Calculated results with some random noise added

When Li on Ga's site next to Li on Ga's site in beta-Ga2O3 [C2/m] is calculated with approximate HSE06 (remark: the host may rearrange around Li_Ga–Li_Ga(+2); the host may rearrange around Li_Ga–Li_Ga(+1)), the double donor level (1+/2+) above Ev is 0.9 eV.